Surrogate-model predictions

Compound; Functional; Remark; Work of separation W_sep [J m⁻²]
Zr₅Ge₃(0001) on GaP(111)A; surrogate r2SCAN+rVV10; this method failed a lab check: work of separation; 2.82
Ni₃Ge(110) on Mo₂N(001); surrogate r2SCAN+rVV10; -; 3.86
NbSe₃(001) on PdGa(100); surrogate r2SCAN+rVV10; -; 0.96
HfN(100) on Fe(110); surrogate r2SCAN+rVV10; -; 2.91
B₆O(011̄2) on TiS₃(001); surrogate r2SCAN+rVV10; -; 2.17
TaP(101) on TiO₂(101) (I4₁/amd); surrogate r2SCAN+rVV10; this method failed a lab check: work of separation; 0.96
TiAl(101) on MgB₂(0001); surrogate r2SCAN+rVV10; -; 5.18
Pd(111) deposited on TiSi₂(001) (C54 structure); surrogate r2SCAN+rVV10; this method has passed no lab check, and failed one on pairs that react; 4.27
Ce(001) deposited on Ni₂B(112) (CuAl2 type); surrogate r2SCAN+rVV10; this method has passed no lab check, and failed one on pairs that react; 3.91
MoN(101̄0) on TbN(100); surrogate r2SCAN+rVV10; this method failed a lab check: work of separation; 2.31
W₅Si₃(110) on AlTaO₄(010); surrogate r2SCAN+rVV10; this method failed a lab check: work of separation; 1.9
Sb(0001) deposited on Sc₂Si₂O₇(110) (thortveitite type); surrogate r2SCAN+rVV10; this method failed a lab check: a work of adhesion's change between two substrates; 0.29
Rb₂O(111) on Ta₂O₅(100); surrogate r2SCAN+rVV10; -; 0.55
Cu(110) on Ag₂ZnSnS₄(103); surrogate r2SCAN+rVV10; this method failed a lab check: work of separation; 1.79
La(001) on Ta2C(0001) (anti-CdI2 structure); surrogate r2SCAN+rVV10; this method has passed no lab check, and failed one on pairs that react; 2.95
P4/mmm FePd(101) on Pm-3m KMgF3(100); surrogate r2SCAN+rVV10; this method failed a lab check: work of separation; 0.58
NiSi₂(110) on TlInS₂(0001); surrogate r2SCAN+rVV10; this method failed a lab check: work of separation; 0.37
Si(100) on CdF₂(111); surrogate r2SCAN+rVV10; -; 1.34
Immm Ti3B4(001) on Pm-3m HfRu(100); surrogate r2SCAN+rVV10; -; 4.25
Cu(001) deposited on TaN-terminated TaN(0001) (ε-TaN structure); surrogate r2SCAN+rVV10; this method has passed no lab check, and failed one on pairs that react; 2.31
CuMnAs(001) on Nb₃Sn(111); surrogate r2SCAN+rVV10; -; 3.45
Hf₅Ge₃(101̄0) on AlP(100); surrogate r2SCAN+rVV10; this method failed a lab check: work of separation; 2.96
MgI₂(0001) on BaSiF₆(101̄0); surrogate r2SCAN+rVV10; -; 0.15
ZrRu(100) on CoSn₂(101); surrogate r2SCAN+rVV10; -; 3.64
KI(110) on RbDyS₂(0001); surrogate r2SCAN+rVV10; -; 0.24
Pm-3m HoHg(100) on Fm-3m Li2Te(110); surrogate r2SCAN+rVV10; this method failed a lab check: work of separation; 1.02
Sr(101̄1) on RbDyO₂(101̄4); surrogate r2SCAN+rVV10; this method failed a lab check: work of separation; 0.87
I-4 Zr3Te(110) on Pnma PdSi(111); surrogate r2SCAN+rVV10; -; 4.29
hexagonal CuAlO₂(101̄0) on ScNiSb(110); surrogate r2SCAN+rVV10; -; 0.88
Sn(101) on VFeSb(110); surrogate r2SCAN+rVV10; this method failed a lab check: work of separation; 1.99
TiH₂(112) on Hf₅Ge₃(101̄0); surrogate r2SCAN+rVV10; -; 3.57
Er(0001) on LuMg(100); surrogate r2SCAN+rVV10; -; 2.26